Rough figures, taken from calculations and perturbed at random.

In the case of the Al(Co) alloy at 850 K, the ΔG_seg (bulk → GB) from approximate r²SCAN is -0.8 eV.
Question: For migration of the Mo_Ni–v_Ni pair in fcc nickel (Fm-3m, no. 225), what is the formation energy of a vacancy in approximate r²SCAN? Answer: 2.06 eV.
Our approximate HSE06 estimate of the (+4/+2) thermodynamic transition level below the conduction band edge for S on O's site next to Sr on Hf's site in monoclinic HfO2 (P21/c) (remark: S_O–Sr_Hf(+4) may not be converged) is 5.08 eV.
What does approximate r²SCAN give for the pairing energy (energy released on pairing) for (Al_Hf-N_O)⁻¹ formed from Al_Hf⁻¹ + N_O⁰ of Hf-site Al neighboring O-site N in HfO2 (hafnium oxide) (Pca21, no. 29)? about 0.64 eV.
Our approximate HSE06 estimate of the (0 0 1) in-plane migration barrier for F_i migration in anatase titanium dioxide (I41/amd, no. 141, 1+ charge state) (remark: At the highest saddle the closed shell isn't the lowest electronic state) is 3.44 eV.
With the approximate r²SCAN functional, the E(solute at interface) − E(solute in bulk GaP) for Cu in an interfacial interstitial site of the GaP/Si(001) heterostructure (impurity sheet density 0.84×10¹⁴ cm⁻²) works out to -0.82 eV.
The table lists the approximate r2SCAN+rVV10 unrelaxed work of adhesion for monolayer WSe2 on PtTe as about 0.1 J/m².
For a system consisting of N-site O neighboring Ga-site Sn in hexagonal gallium nitride, the approximate HSE06 pairing energy (energy released on pairing) for neutral pair from neutral constituents is 1.00 eV.
Within the approximate r2SCAN with hybrid band edges approximation, the electron barrier height for the InAlAs2/a-Mg0.7Si0.3O0.95N0.24 interface (remark: a learned potential made the glass; this method failed its lab check) takes the value 1.7 eV.
As for the Si0.5Ge0.5/Si(001) heterostructure with an interfacial Ge or Si atom replaced by Tl (impurity sheet density 1.69×10¹⁴ cm⁻²) (remark: the alloy is an ordered stand-in), the energy at the substitutional site in the sixth Si atomic layer relative to the main interface site with approximate r²SCAN comes out at 0.22 eV.
The table lists the approximate r²SCAN (0 0 1) in-plane migration barrier for migration of the Mg_Zn–v_Zn pair in wurtzite zinc oxide (P63mc, no. 186, 2- charge state) as about 1.15 eV.
Evaluating the pairing energy (energy released on pairing) for neutral pair from neutral constituents for a substitutional As impurity neighboring interstitial O in c-silicon with approximate HSE06 gives about 0.1 eV.
Applied to the Be-on-Ga or Be-on-In substitutional defect at the interface of In0.5Ga0.5As on (001) InP (impurity sheet density 1.43×10¹⁴ cm⁻²), approximate HSE06 gives the E(solute at interface) − E(solute in bulk In0.5Ga0.5As) as about 0.00 eV.
